Machine-learning estimates, not calculations

Compound, Method, Remark, Work of separation [J/m²]
Cu(111) on NiSi(111) (MnP structure), estimated r2SCAN+rVV10, "this method has passed no lab check, and failed one on pairs that react", 3
cubic LaRu₂(100)/face-centered cubic Au(100), estimated r2SCAN+rVV10, -, 3
Fm-3m Pt(110) on R-3c Ni3C(10-14), estimated r2SCAN+rVV10, -, 4.3
cubic SrTiO₃(100)/orthorhombic CaSnO₃(100), estimated r2SCAN+rVV10, -, 1.4